Approximate values from a learned model for possibly hypothetical materials:

ML-r²SCAN with hybrid band edges run on interface between a-Zr₀.₉Ga₀.₁O₁.₉₅ and 4H-SiC (remark: a learned potential made the glass; this method failed a lab check) finished: conduction band step from 4H-SiC to Zr₀.₉Ga₀.₁O₁.₉₅ = 0.37 eV
ML-HSE06 with spin-orbit coupling where it matters, averaged at 300 K, over all directions run on Ca₄NiO₅ (I4, no. 79) finished: direction-averaged hole mass from HSE06 = 4.1 mₑ
ML-r²SCAN+rVV10 with HSE06 band edges run on Ti₃AlC₂ (0001) [P6₃/mmc]/Ca₂ZnN₂ (001) [I4/mmm] (remark: this method failed a lab check) finished: electron Schottky barrier = 0.70 eV
ML-r2SCAN run on a-ZrO₂-Al₂O₃-TiO₂-SrO (19.4 mol% TiO₂, 14.3 mol% Al₂O₃ and 13.7 mol% SrO, balance ZrO₂) (remark: a learned potential made the glass) finished: DC dielectric constant = 18.2
ML-r²SCAN+rVV10 with HSE06 band edges run on PrCd (110) [Pm3̄m]/BaSrTi₂O₆ (110) [I4mm] [perovskite (100)] (remark: this method failed a lab check; 4f levels left out) finished: electron Schottky barrier = 0.04 eV
ML-r2SCAN run on SrNi₃Ge₂ (P6₃/mmc, no. 194) finished: intrinsic resistivity at 300 K = 13.0 μΩ-cm
ML-r²SCAN+rVV10 with HSE06 band edges run on Sr (111) deposited on ZnTiO₃ (101̄4) finished: electron Schottky barrier = 0.75 eV
ML-r2SCAN run on a-Ga₂O₃-ZnO-GeO₂ (43 mol% ZnO and 8.9 mol% GeO₂, balance Ga₂O₃) (remark: a learned potential made the glass) finished: DC dielectric constant = 11.5
ML-r2SCAN run on Cs₂ZrF₆ (cesium hexafluorozirconate) (C2/c, no. 15) finished: low-frequency dielectric constant = 8.4
ML-HSE06 run on Ba₂Mg(BO₃)₂ (R3̄m, no. 166), substitutional N impurity at the O site (remark: further charges may be stable) finished: (0/-) charge transition level above the VBM = 2.68 eV
ML-r2SCAN run on Hf6Ti2Tc3Ag (P-3m1) finished: shear modulus μ = 60 GPa
ML-r²SCAN+rVV10 run on KSbSe₂ (R3̄m, no. 166), at 300 K finished: isotopically pure κph = 1.37 W m-1 K-1